Output of a DFT surrogate for real and hypothetical materials (not simulated directly):

Calculations on LaMgPt2Bi [I-4m2] with ML-DFT (r2SCAN) yield a sunlight absorbed by an opaque piece of 44.0 %.
Calculations on Gd2Pd2Cd [P4/mbm] with ML-DFT (r2SCAN) yield a sunlight absorbed by an opaque piece of 40.4 %.
With ML-DFT (r2SCAN), we obtain for Sc2CoGa7 [P4mm] a sunlight absorbed by an opaque piece of 38.8 %.
With ML-DFT (r2SCAN), we obtain for OAgAl2 [R-3m] a sunlight absorbed by an opaque piece of 37.2 %.